# Output of a DFT surrogate for possibly hypothetical materials

Nd$_3$Si$_2$O$_8$Br in Pnma; ML-DFT-r2SCAN; mean electron effective mass: 1.24 electron masses
R-3m PtCoO2(0001) on P-3m1 La2O3(0001); ML-r2SCAN+rVV10 with HSE06 band edges (remark: this method failed a lab check); electron barrier: 2.48 eV
Pd$_2$CuZn(111) surface in Cmcm; ML-DFT-r2SCAN; work function: 4.63 eV
Zr3Ru2Zn in P4/mmm, (001) surface; ML-DFT-r2SCAN; work function: 3.99 eV
TlIrP$_2$Se$_6$ in P2$_1$; ML-r2SCAN+rVV10; hole mass: 1.39 m_e
K$_{12}$Ba$_2$RaCl$_{18}$ in Pca2$_1$; ML-r2SCAN+rVV10; formation energy: -2.47 eV per atom
Ca2Sr2As2O in I4/mmm, (100) surface; ML-DFT-r2SCAN; ionization potential: 3.15 eV
KNbO$_3$/Ba$_{0.5}$Ca$_{0.5}$ZrO$_3$ heterostructure grown on SrTiO$_3$(001); an ML model of a dielectric-dependent hybrid with spin–orbit coupling (remark: this method failed a lab check); electron barrier from the first layer into the second: 2.34 eV
Na2BSO4F3 in P-1, (001) surface; ML-r2SCAN+D4; ionization potential: 7.67 eV
Ge(111) contacted by Nb$_3$In; ML-DFT-r2SCAN; interface energy: 0.30 J/m²
TmZnC$_2$ in Amm2, pair of Zn_Tm and Tm_Zn antisite defects, charge: 0; ML-DFT-r2SCAN; energy to exchange two nearby atoms: 4.13 eV
β-Al1.5Ga0.5O3/β-AlIn0.25Ga0.75O3 on β-Al1.25Ga0.75O3(010); an ML model of a dielectric-dependent hybrid with spin–orbit coupling (remark: this method failed a lab check); electron barrier from the first layer into the second: -1.00 eV
As in R$\bar{3}$m, Au in dilute solid solution; ML-r2SCAN+rVV10; heat of solution from its element: 0.72 eV
GaAs0.9375Sb0.0625/Al0.8125Ga0.1875As0.125P0.875 on In0.25Ga0.75P(001); ML-HSE06 with spin–orbit coupling (remark: this method failed a lab check); hole barrier from the first layer into the second: 1.09 eV
yavapaiite-type SrGe(PO$_4$)$_2$ in C2/m; ML-DFT-HSE06; estimated band gap: 6.54 eV
bilayer Sr2FeO3Br; ML-r2SCAN+rVV10 (remark: this method failed a lab check); work of separation: 0.324 J/m²
a-SiO$_2$/a-HfO$_2$ (oxide layer: 50% Dy + 50% Lu, 10.9×10¹⁴ cations/cm²); ML-DFT-r2SCAN (remark: a learned potential made the glass; this method failed a lab check; the HfO2 is largely crystalline); threshold shift: -0.309 V
Ca3Al2N4 in C2/c, Mg on Al's site; ML-DFT-HSE06 (remark: further charges may be stable); transition level above valence band (0/-1): 0.50 eV
Sr2P2S6 in P21/c, H on S's site; ML-r2SCAN with HSE06 band edges (remark: further charges may be stable); transition level above valence band (+1/0): 1.87 eV
BAs(001) contacted by In; ML-DFT-r2SCAN; interface energy: 0.31 J/m²
P41212 TeO2(101) on Fm-3m CdF2(111); ML-r2SCAN+rVV10 with HSE06 band edges; valence offset (film less substrate): 2.14 eV
amorphous Mo55Y45 oxide; ML-r2SCAN+rVV10 (remark: a learned potential made the glass); density: 5.31 g/cm³
Rh(111)/Hf-terminated SrHfO$_3$(010) (orthorhombic perovskite structure) interface; ML-r2SCAN+rVV10 with HSE06 band edges; electron barrier: 2.93 eV
Th$_2$Rh$_4$ZnGe$_3$ in P$\bar{4}$m2; ML-DFT-r2SCAN; bulk modulus: 157 GPa
amorphous Ge$_{19}$Sb$_{30}$Te$_{51}$ (at.%); ML-r2SCAN+rVV10 (remark: a learned potential made the glass); Young's modulus: 23.8 GPa
Li$_8$P$_2$Se in Immm, Li$_{Se}$, in the growth regime where the defect forms most readily; ML-r2SCAN with HSE06 band edges (remark: further charges may be stable); formation energy with Fermi level in mid gap: 1.02 eV
amorphous (SiO$_2$)$_{0.71}$(Al$_2$O$_3$)$_{0.168}$(B$_2$O$_3$)$_{0.123}$; ML-r2SCAN+rVV10 (remark: a learned potential made the glass); Young's modulus: 65 GPa
ZnTaWN$_3$ in P3m1; ML-DFT-r2SCAN; plasma frequency: 2.20 eV
Te3O5 in Pnnm; ML-DFT-r2SCAN; estimated band gap: 2.48 eV
Co$_6$BiSbMo$_6$ in Cmcm; ML-DFT-r2SCAN; mean linear thermal expansion at 300 K: 9.6 ppm/K
Ca$_5$MgO$_6$(101) surface in C2/m; ML-r2SCAN+rVV10; ionization potential: 4.33 eV
Cd$_2$SeTe(001) contacted by PdCu; ML-DFT-r2SCAN; interface energy: 0.49 J/m²